Output of a DFT surrogate for real and hypothetical materials:

TiFe40Zn7 (space group Cm, #8) by ML-DFT-r2SCAN -> Drude plasma frequency 3.7 eV
Ti2VCuN (space group P4/mmm) by ML-r2SCAN, from the Fermi surface -> directionally averaged Drude plasma energy 2.6 eV